Estimated by a model fitted to DFT

[ML-r2SCAN+rVV10] cubic NbRh3(110) on rhombohedral CaCN2(11-20) (remark: this method failed a lab check: work of separation): work of interfacial separation = 1.28 J/m²
[ML-r2SCAN+rVV10] cubic KF(100) on orthorhombic MgSiN2(100): work of interfacial separation = 0.88 J/m²